ML-r2SCAN with HSE06 band edges gives a Mo2B/CdS(10-10) Schottky contact (remark: this method failed a lab check) an electron injection barrier of 0.14 eV.

ML-r2SCAN with HSE06 band edges predicts that a NbH2/AlN(0001) Schottky contact (remark: this method failed a lab check) has an electron injection barrier of 1.75 eV.